ML estimates for possibly hypothetical materials (not calculations)

Compound, Symmetry, System, Functional, Result
Ni2Bi3Cr3Ti2O15, Cmmm, -, ML-r2SCAN+U, ΔE_f -2.11 eV atom⁻¹
YMoS3, P-31m, "Mo–Y exchange defect, charge: 0", ML-r2SCAN meta-GGA, formation energy of a close antisite pair 1.72 eV